ML estimates.

Ge/Zn0.625Mg0.375S0.6875Se0.3125 on Ge(110); ML-HSE06 with spin–orbit coupling (remark: this method failed a lab check); conduction band step from Ge to Zn0.625Mg0.375S0.6875Se0.3125 0.1 eV
HgZnTe (Hg content 68.75%)/Zn0.1875Mg0.8125Se0.25Te0.75 interface (substrate: CdTe(001)); ML-HSE06 with spin–orbit coupling (remark: this method failed a lab check); conduction band step from Hg0.6875Zn0.3125Te to Zn0.1875Mg0.8125Se0.25Te0.75 1.3 eV
Ge/In0.125Ga0.875As0.8125P0.1875 interface (substrate: Ge(110)); ML-HSE06 with spin–orbit coupling (remark: this method failed a lab check); conduction band step from Ge to In0.125Ga0.875As0.8125P0.1875 0.0 eV
Al0.125Ga0.875As0.875P0.125/In0.25Al0.75As0.875Sb0.125 on GaAs(001); ML-HSE06 with spin–orbit coupling (remark: this method failed a lab check); conduction band step from Al0.125Ga0.875As0.875P0.125 to In0.25Al0.75As0.875Sb0.125 0.0 eV
In0.9375Ga0.0625As/In0.1875Al0.8125As0.75Sb0.25 on AlAs(110); ML-HSE06 with spin–orbit coupling (remark: this method failed a lab check); conduction band step from In0.9375Ga0.0625As to In0.1875Al0.8125As0.75Sb0.25 0.6 eV
InGaP (In content 43.75%)/InGaP (In content 56.25%) interface (substrate: GaAs(001)); ML-HSE06 with spin–orbit coupling (remark: this method failed a lab check); conduction band step from In0.4375Ga0.5625P to In0.5625Ga0.4375P -0.1 eV
InGaSb (In content 62.5%)/In0.5625Al0.4375As0.5P0.1875Sb0.3125 interface (substrate: InAs0.625Sb0.375(001)); ML-HSE06 with spin–orbit coupling (remark: this method failed a lab check); conduction band step from In0.625Ga0.375Sb to In0.5625Al0.4375As0.5P0.1875Sb0.3125 0.0 eV
AlP/AlGaP (Al content 6.25%) interface (substrate: AlAs0.4375P0.5625(001)); ML-HSE06 with spin–orbit coupling (remark: this method failed a lab check); conduction band step from AlP to Al0.0625Ga0.9375P 0.4 eV